{"formula": "amorphous In40Ge35W25 oxide", "xc": "ML-r2SCAN with HSE06's shift", "remark": "a learned potential made the glass; this method failed a lab check", "predicted Tauc gap [eV]": 4.0}
{"formula": "amorphous Hf77Ba19Si4 oxide", "xc": "ML-r2SCAN+rVV10", "remark": "a learned potential made the glass", "formation energy [eV/atom]": -3.7}
{"formula": "Sc₂GeTe", "sg": "Pmn2₁", "xc": "ML-r2SCAN+rVV10", "shear modulus [GPa]": 46}
{"formula": "Ca₂N–GaSe monolayer interface", "xc": "ML-r2SCAN+rVV10", "unrelaxed work of separation [J/m²]": 1.5}
{"formula": "GaN₃Cl₄", "sg": "P2₁/c", "case": "(100) surface plane", "xc": "ML-r2SCAN+rVV10", "ionization energy [eV]": 8.1}
{"formula": "PbZrₓTi₁₋ₓO₃ (x = 0.25)–KTaₓNb₁₋ₓO₃ (x = 0.75) heterointerface on a (001) Ba₀.₅Pb₀.₅TiO₃ substrate", "xc": "an ML model of a dielectric-dependent hybrid+SOC", "remark": "this method failed a lab check", "electron barrier from the first layer into the second [eV]": 0.0}
{"formula": "C₁₀H₁₈Nb₄O₆", "sg": "P1̄", "xc": "ML-r2SCAN+rVV10", "mean electron mass [m_e]": 8}
{"formula": "TaRhO₄", "sg": "I4₁md", "case": "(100) surface plane, from the bulk band edges", "xc": "ML-r²SCAN", "ionization energy [eV]": 6.5}
{"formula": "Ag4ZnAl3", "sg": "Pmma", "xc": "ML-r²SCAN", "plasma frequency [eV]": 6.5}
{"formula": "lanthanum diarsenide", "sg": "P2₁/c", "case": "Ga replacing As", "xc": "ML-DD-RSH-CAM", "remark": "further charges may be stable", "transition level above valence band (0/-1) [eV]": 0.2}
{"formula": "amorphous lanthanum silicon scandium oxide (La₀.₅₃Si₀.₃₅Sc₀.₁₂O₁.₆₇₅)", "xc": "ML-r²SCAN", "remark": "a learned potential made the glass", "predicted gap with tail states [eV]": 4.4}
{"formula": "K (110)/LaOBr (001) (matlockite type)", "xc": "ML-r2SCAN+rVV10 with HSE06 band edges", "electron barrier [eV]": 0.3}
{"formula": "GaTe", "sg": "C2/m", "case": "interstitial H, in the growth that favours it most", "xc": "ML-r2SCAN+rVV10 with HSE06 band edges", "remark": "further charges may be stable", "formation energy with Fermi level in mid gap [eV]": 1.6}
{"formula": "amorphous Zr48Ni29Y23 oxide", "xc": "ML-r2SCAN+rVV10", "remark": "a learned potential made the glass", "Young's modulus [GPa]": 127}
{"formula": "amorphous Sr0.6Ti0.4O1.4 on Ge", "xc": "ML-r2SCAN with hybrid band edges", "remark": "a learned potential made the glass; this method failed a lab check", "electron barrier [eV]": 2.5}
{"formula": "Zn₂In₉Mg", "sg": "P4/mmm", "xc": "ML-r²SCAN", "plasma frequency [eV]": 8.2}
{"formula": "Rh₂VLuSbAs", "sg": "P4̄m2", "xc": "ML-HSE06", "predicted band gap [eV]": 0.9}
{"formula": "AsNiB₂O₆", "sg": "P1̄", "xc": "ML-r2SCAN+U", "remark": "without LO-TO splitting", "top optical phonon [cm-1]": 1372}
{"formula": "Mg₃Te₂I₂", "sg": "Pmn2₁", "xc": "ML-r²SCAN", "electronic permittivity": 4.2}
{"formula": "Ca2ZnHg6O6", "sg": "R-3m", "xc": "ML-r²SCAN", "mean electron mass [m_e]": 0.5}
{"formula": "HfTe₂–h-BN monolayer interface", "xc": "ML-r2SCAN+rVV10", "unrelaxed work of separation [J/m²]": 0.2}
{"formula": "ZnCu₂SiSe₃S", "sg": "Cm", "xc": "ML-r²SCAN", "mean electron mass [m_e]": 0.17}
{"formula": "amorphous Se-Sb-As-Ge (29 at.% Sb, 11 at.% As and 3 at.% Ge, balance Se)", "xc": "ML-r²SCAN", "remark": "a learned potential made the glass", "static dielectric constant": 21}
{"formula": "InₓGa₁₋ₓAs (x = 0.4375)–GaAs₁₋ₓPₓ (x = 0.875) heterointerface on a (001) GaAs substrate", "xc": "ML-HSE06+SOC", "remark": "this method failed a lab check", "hole barrier from the first layer into the second [eV]": 0.4}